{"compound": "rhodium platinum germanide (Rh3Pt2Ge3)", "space_group": "Cmcm", "method": "ML-DFT-r2SCAN", "E_f [eV/atom]": -0.44}
{"compound": "silver sulfite", "space_group": "P2_1/c", "system": "substitutional F impurity at the O site, in the growth that favours it most", "method": "ML-r2SCAN with HSE06 band edges", "remark": "further charges may be stable", "formation energy with the Fermi level at midgap [eV]": 1.21}
{"compound": "cesium bismuth oxide (Cs4Bi2O5)", "space_group": "C2/m", "system": "(120) face", "method": "ML-DFT-r2SCAN", "surface energy σ [J/m^2]": 0.16}
{"compound": "Sn2Nb2O5", "space_group": "C2/m", "method": "ML-r2SCAN+rVV10", "E_f [eV/atom]": -2.14}
{"compound": "C9H17NO3(1-10) surface", "space_group": "P-1", "system": "from the bulk band edges", "method": "ML-DFT-r2SCAN", "ionization energy [eV]": 5.60}
{"compound": "K3Ac2LaF12", "space_group": "P31c", "method": "ML-DFT-HSE06", "clamped-ion dielectric permittivity ε(∞)": 2.20}
{"compound": "scandium hafnium nitride (Sc12Hf4N15)", "space_group": "F4_132", "method": "ML-DFT-r2SCAN", "E_f [eV/atom]": -2.12}
{"compound": "calcium peroxide", "space_group": "I4/mmm", "system": "substitutional N impurity at the O site", "method": "ML-r2SCAN with HSE06 band edges", "remark": "further charges may be stable", "(−/0) charge transition level above the VBM [eV]": 3.06}
{"compound": "Fm-3m SrS(100) on Immm K2PtS2(011)", "method": "ML-r2SCAN+rVV10 with HSE06 band edges", "E_v(SrS) - E_v(K2PtS2) [eV]": -0.95}
{"compound": "Nb4N5(100) deposited on La2GeI2(0001)", "method": "ML-r2SCAN+rVV10 with HSE06 band edges", "remark": "this method failed a lab check", "n-type Schottky barrier [eV]": -0.21}
{"compound": "Ti6ScO4N4", "space_group": "P2_1/m", "method": "ML-DFT-r2SCAN", "estimated bandgap energy [eV]": 0.00}
{"compound": "actinium platinum telluride (Ac4Pt3Te)", "space_group": "Amm2", "method": "ML-DFT-r2SCAN", "plasma energy [eV]": 3.08}
{"compound": "V-Mo compound VMo", "space_group": "Cmmm", "system": "(100) face", "method": "ML-BEEF-vdW, on RPBE's structures", "O adsorption energy (BEEF-vdW) [eV]": -2.37}
{"compound": "Zr-Ti-Ir compound Zr2Ti3Ir", "space_group": "R-3m", "method": "ML-DFT-r2SCAN", "shear modulus G [GPa]": 55}
{"compound": "1L-GaTe on an Y(10-10) electrode", "method": "ML-r2SCAN+rVV10", "work of separation without relaxation [J/m^2]": 4.48}
{"compound": "Lu3Sn/a-SiO2 interface", "method": "ML-DFT-r2SCAN", "remark": "a learned potential made the glass", "ideal work of separation with unrelaxed surfaces [J/m^2]": 2.28}
{"compound": "a-Se64Ga26Ge10", "method": "ML-r2SCAN with HSE06's shift", "remark": "a learned potential made the glass; this method failed a lab check", "estimated E_g (Tauc) [eV]": 1.62}
{"compound": "Fd-3m LiZn(111) on I4/mcm Cr5B3(001)", "method": "ML-r2SCAN+rVV10", "remark": "this method failed a lab check", "interfacial work of separation [J/m^2]": 2.99}
{"compound": "GdB6 on SiGe(001)", "method": "ML-r2SCAN with HSE06 band edges", "remark": "this method failed a lab check; 4f levels left out", "n-type Schottky barrier [eV]": 0.53}
{"compound": "Ce-In compound CeIn2", "space_group": "P6/mmm", "method": "ML-DFT-r2SCAN", "estimated bandgap energy [eV]": 0.00}
{"compound": "AlZn6CuTe2S6", "space_group": "Cm", "method": "ML-DFT-r2SCAN", "shear modulus G [GPa]": 32.0}
{"compound": "LiTlMnCl4", "space_group": "I-4", "method": "ML-r2SCAN+U+rVV10", "hole effective mass [m₀]": 4.0}
{"compound": "ScSe(100) grown on Ba2ZnN2(110)", "method": "ML-r2SCAN+rVV10", "remark": "this method failed a lab check", "interfacial work of separation [J/m^2]": 1.11}
{"compound": "interface of PbTiO3 with K0.5Ag0.5Nb0.25Sb0.75O3 on a (001) SrTiO3 substrate", "method": "an ML model of a dielectric-dependent hybrid + SOC", "remark": "this method failed a lab check", "E_v(PbTiO3) - E_v(K0.5Ag0.5Nb0.25Sb0.75O3) [eV]": 1.00}
{"compound": "monolayer SnO on TiS2", "method": "ML-r2SCAN+rVV10 with HSE06 band edges", "remark": "this method failed a lab check", "n-type Schottky barrier [eV]": 3.22}
{"compound": "NbNi on amorphous ZrO2 with 4.5 O/nm² between them", "method": "ML-DFT-r2SCAN", "remark": "a learned potential made the glass; this method failed a lab check", "effective work function (EWF) [eV]": 4.09}
{"compound": "amorphous Hf68Ta16B16 oxide", "method": "ML-r2SCAN+rVV10", "remark": "a learned potential made the glass", "E_form [eV/atom]": -3.44}
{"compound": "iron hafnium oxide (FeHf2O5)", "space_group": "Cmcm", "method": "ML-GW (G0W0@r2SCAN)", "estimated bandgap energy [eV]": 2.87}
{"compound": "Rh6GeTe5(10-1) surface", "space_group": "C2/m", "method": "an ML model of the study of adsorption in HSE06+D4 (starting from r2SCAN's structures)", "adsorption energy of hydrogen from HSE06 with the D4 dispersion correction [eV]": -0.29}
{"compound": "1L-SnO on a TiTe2 electrode", "method": "ML-r2SCAN+rVV10 with HSE06 band edges", "remark": "this method failed a lab check", "n-type Schottky barrier [eV]": 2.67}
{"compound": "a-ZrO2-Al2O3-Na2O (molar ratio 61.1:27.8:11.1)", "method": "ML-r2SCAN+rVV10", "remark": "a learned potential made the glass", "ρ [g/cc]": 4.20}
{"compound": "a-Al0.75La0.25O1.37N0.09", "method": "an ML model of a learned potential", "ρ [g/cc]": 4.02}